Output of a DFT surrogate for known or invented materials (not simulated directly):

Si4Ag3 [Immm]; ML-r²SCAN; predicted band gap 0.00 eV
LiZn2Ge [F-43m]; ML-r²SCAN; predicted band gap 0.00 eV
Sr2SeGe2 [C2/m]; ML-r²SCAN; predicted band gap 0.00 eV
Ca4GeN4 [I-4]; ML-r²SCAN+rVV10; predicted band gap 2.02 eV